According to ML-r2SCAN+rVV10, K₄In₂S₅ (P1̄, No. 2) (remark: without LO-TO splitting) has a top optical phonon of 354 cm⁻¹. At the ML-r2SCAN+rVV10 level, Pb₃ZrO₅ (P2₁/c, No. 14) (remark: without LO-TO splitting) shows a top optical phonon of 659 cm⁻¹. At the ML-r2SCAN+rVV10 level, BaSn2As2 (P42mc) (remark: without LO-TO splitting) shows a top optical phonon of 220 cm⁻¹. According to ML-DFT (r2SCAN), RbIF₆ (Amm2, No. 38) (remark: without LO-TO splitting) has a top optical phonon of 606 cm⁻¹. At the ML-r2SCAN0 level, LuSc(AlO₃)₂ (P1̄, No. 2) (remark: without LO-TO splitting) shows a top optical phonon of 828 cm⁻¹. At the ML-DFT (r2SCAN) level, KN3 (I4/mcm) (remark: without LO-TO splitting) shows a top optical phonon of 2120 cm⁻¹. At the ML-DFT (r2SCAN) level, Y₄Hf₄TaN₈ (C2/m, No. 12) (remark: without LO-TO splitting) shows a top optical phonon of 568 cm⁻¹. At the ML-r2SCAN+U level, MnCrSbO₄ (Imma, No. 74) (remark: without LO-TO splitting) shows a top optical phonon of 640 cm⁻¹. According to ML-r2SCAN+rVV10, Dy2ZnTiO6 (P21/c) (remark: without LO-TO splitting) has a top optical phonon of 690 cm⁻¹. According to ML-r2SCAN+D4, P₂O₃ (P2₁/c, No. 14) (remark: without LO-TO splitting) has a top optical phonon of 1075 cm⁻¹. At the ML-r2SCAN+rVV10 level, MgCu₂Ag₆Ge₃S₁₂ (P2₁2₁2₁, No. 19) (remark: without LO-TO splitting) shows a top optical phonon of 413 cm⁻¹. According to ML-r2SCANh, Mn₂CO₄ (P6̄2m, No. 189) (remark: without LO-TO splitting) has a top optical phonon of 1405 cm⁻¹. According to ML-DFT (r2SCAN), Si₂Ge₂Te₅Se₃ (P1̄, No. 2) (remark: without LO-TO splitting) has a top optical phonon of 452 cm⁻¹. According to ML-r2SCAN+rVV10, BaCd₄Hg₃As₄O₂ (P1̄, No. 2) (remark: without LO-TO splitting) has a top optical phonon of 450 cm⁻¹. According to ML-DFT (r2SCAN), BaGa₃ (P6₃/mmc, No. 194) (remark: without LO-TO splitting) has a top optical phonon of 198 cm⁻¹. According to ML-r2SCANh, Ag2Si6O13 (C2/m) (remark: without LO-TO splitting) has a top optical phonon of 1235 cm⁻¹.